Crystal & Symmetry & Functional & Compression modulus [GPa] \\
\hline
La5AsTe4 & I4/mmm, tetragonal & ML-r2SCAN+rVV10 & 62 \\
BaPbV2O7 & P21/c & ML-r2SCAN+rVV10 & 52 \\
Pd3Pb3Ga4 & Cmcm & ML-r2SCAN meta-GGA & 81 \\
Pb2InAuTe2S3 & Pmmn & ML-r2SCAN+rVV10 & 43.7 \\
LiCs3SiS3 & I-43m, cubic & ML-r2SCAN meta-GGA & 18.4 \\
MnPd5Ge & Immm, orthorhombic & ML-r2SCAN meta-GGA & 158 \\
Ba2Ca3As4 & I4122 & ML-r2SCAN+rVV10 & 42.8 \\
LaH2 & P2/m, monoclinic & ML-r2SCAN meta-GGA & 61 \\
NaMgIrH6 & R-3m, rhombohedral & ML-r2SCAN meta-GGA & 39.2 \\
SrIr3Ga2 & P6/mmm & ML-r2SCAN meta-GGA & 167 \\
TiNi48Ge8W7 & P1, triclinic & ML-r2SCAN meta-GGA & 235 \\
PtV3Se6 & P-1, triclinic & ML-r2SCAN meta-GGA & 59 \\
CsMo4N5 & P4/mmm, tetragonal & ML-r2SCAN meta-GGA & 160 \\
AgNbN2 & R-3m & ML-r2SCAN+rVV10 & 187 \\
Mg2Fe2BAuO8 & Cc, monoclinic & ML-r2SCAN+U & 155 \\
BaPdO3 & P6_3mc, hexagonal & ML-r2SCAN meta-GGA & 72 \\